Estimated by a model fitted to DFT

Within ML-predicted r2SCAN, Ta(i), q = +5 in CaF2 (Fm-3m) (fluorite-type) is found to have a migration barrier of 3.34 eV.

Sb_Ge–V_Ge pair [+1] in Ge (Fd-3m) (diamond-cubic) was studied in estimated HSE06, where its rate-limiting migration barrier equals 0.91 eV.

C(i), q = 0 in ZrO2 (tetragonal) was studied in surrogate r2SCAN, where its activation energy for migration equals 1.76 eV.

Interstitially diffusing As carrying total charge +1 in SiC (4H) was studied in surrogate r2SCAN, where its migration barrier equals 2.53 eV.

Within ML-estimated HSE06, the +3 state of the interstitial Bi atom in Al2O3 (corundum) is found to have a migration energy of 3.04 eV.

Within ML-estimated r2SCAN, Mo atom at an interstitial site in the 0 charge state in GaP (F-43m) (zinc-blende) is found to have a kinetic barrier to long-range diffusion of 1.07 eV.

Within ML-r2SCAN, the La_Zn–V_Zn complex [-1] in ZnS (zinc-blende) is found to have a hopping barrier for long-range diffusion of 1.88 eV.

Within ML-estimated r2SCAN, Sn on interstitial sites with charge +2 in orthorhombic YF3 is found to have a hopping barrier for long-range diffusion of 1.5 eV.

Within ML-HSE06, B atom at an interstitial site [-1] in GeO2 (α-quartz) is found to have a migration barrier of 2.12 eV.

Mobile interstitial Al [-1] in bixbyite Y2O3 was studied in ML-estimated HSE06, where its migration barrier equals 1.33 eV.

Within surrogate r2SCAN, the 0 state of Si on the Cd site paired with a Cd vacancy in CdTe (F-43m) (zinc-blende) is found to have a rate-limiting migration barrier of 2.1 eV.

Bi_int^+5 in HfO2 (polar orthorhombic) was studied in estimated HSE06, where its migration barrier equals 2.51 eV.